Approximate values from a learned model for known or invented materials:

compound & space group & system & theory & remark & result \\
\hline
monoclinic Ag$_{2}$HgTcF$_{8}$ & No. 10 & - & ML-HSE06 hybrid DFT & - & optical permittivity ε$_{opt}$ 2.81 \\
Sr3SnO & Pm-3m & Sr migration by the interstitial mechanism, charge: 2, path: the easiest & ML-r2SCAN on a learned potential's paths & - & migration energy barrier 0.24 eV \\
P-phase Cu$_{2}$MoS$_{4}$ & - & niobium substituting for molybdenum (Nb$_\text{Mo}$), in the growth that favours it most & ML-r2SCAN+rVV10 with HSE06 band edges & further charges may be stable & ΔH$_{f}$ (E$_{F}$ = E$_{VBM}$ + E$_{g}$/2) 0.41 eV \\
SrWO4 & P4/nbm & Eu on Sr's site & ML-r2SCAN with HSE06 band edges & further charges may be stable & charge-state transition level (+/0) referenced to the VBM 2.94 eV \\
monoclinic Ba$_{8}$RaB$_{6}$N$_{12}$ & No. 12 & - & ML-HSE06 hybrid DFT & - & optical permittivity ε$_{opt}$ 4.10 \\
La & P63/mmc & dilute Sc solute & ML-r2SCAN meta-GGA & - & enthalpy of solution from the pure element 0.28 eV \\
Ta3Mn2 & I4/mmm & (001) surface & ML-DFT (PBEsol) & - & vacuum work function 4.04 eV \\
PdCoO2 on F-terminated diamond(001) & - & - & ML-r2SCAN with HSE06 band edges & this method failed a lab check & φ$_{Bn}$ 1.96 eV \\
hexagonal MgTa$_{2}$N$_{3}$ & No. 193 & silicon substituting for nitrogen (Si$_\text{N}$), in the growth that favours it most & ML-r2SCAN with HSE06 band edges & further charges may be stable & ΔH$_{f}$ (E$_{F}$ = E$_{VBM}$ + E$_{g}$/2) 5.72 eV \\
Bi(01-12)/1L h-BN junction & - & - & ML-r2SCAN+rVV10 & - & rigid work of separation 0.27 J m-2 \\
orthorhombic Ce$_{3}$MgAl$_{2}$Sn$_{4}$O$_{18}$ & No. 31 & - & ML-r2SCAN meta-GGA & - & average LTC at 300 K excluding isotope scattering, from r2SCAN Boltzmann transport calculations 4.7 W/(m K) \\
SrBe2N2 & I4/mcm & C on N's site, in the growth that favours it most & ML-r2SCAN with HSE06 band edges & further charges may be stable & ΔH$_{f}$ (E$_{F}$ = E$_{VBM}$ + E$_{g}$/2) 1.73 eV \\
TmIn$_{3}$(100) contact on CuInTe$_{2}$(001) & - & - & ML-r2SCAN+rVV10 with HSE06 band edges & this method failed a lab check; 4f levels left out & φ$_{Bn}$ 0.52 eV \\
non-crystalline Si–La–Ta–O–N (19.4 at.% Si, 8.1 at.% La, 7.8 at.% Ta, 53.8 at.% O and 11 at.% N) & - & - & ML-r2SCAN meta-GGA & a learned potential made the glass & estimated electronic band gap taking tail states into account 3.17 eV \\
Mn3FeGe3 & P-1 & - & ML-r2SCAN meta-GGA & - & estimated band gap 0.00 eV \\
trigonal BiMnSbO$_{6}$ & No. 149 & - & ML-r2SCAN meta-GGA & - & optical permittivity ε$_{opt}$ 6.10 \\
trigonal NaBaAsS$_{3}$ & No. 147 & tungsten substituting for arsenic (W$_\text{As}$) & ML-HSE06 hybrid DFT & further charges may be stable & charge-state transition level (+/0) referenced to the VBM 1.79 eV \\
trigonal Ti$_{11}$SnO$_{24}$ & No. 162 & antimony substituting for tin (Sb$_\text{Sn}$) & ML-r2SCAN with HSE06 band edges & further charges may be stable & charge-state transition level (0/-) referenced to the VBM 3.21 eV \\
BaGa5Pt & I-4m2 & - & ML-r2SCAN meta-GGA & - & ΔE$_{f}$ -0.49 eV per atom \\
orthorhombic Mg$_{2}$SnO$_{4}$ & No. 62 & temperature: 300 & ML-r2SCAN meta-GGA & - & average LTC at 300 K excluding isotope scattering, from r2SCAN Boltzmann transport calculations 4.0 W/(m K) \\
Sb(0001)/1L SnSe junction & - & - & ML-r2SCAN+rVV10 with HSE06 band edges & this method failed a lab check & φ$_{Bn}$ 0.89 eV \\
Pb$_{2}$OClF(001) grown on PbS(111) & - & - & ML-r2SCAN+rVV10 with HSE06 band edges & - & valence band offset ΔE$_{v}$ (positive if lower in the substrate) -2.94 eV \\
Sn15SiS32 & R-3m & (11-20) surface & ML-r2SCAN meta-GGA & - & surface energy γ 0.42 J m-2 \\
ZrOS(110) grown on Li$_{2}$S(111) & - & - & ML-r2SCAN+rVV10 with HSE06 band edges & - & valence band offset ΔE$_{v}$ (positive if lower in the substrate) -0.47 eV \\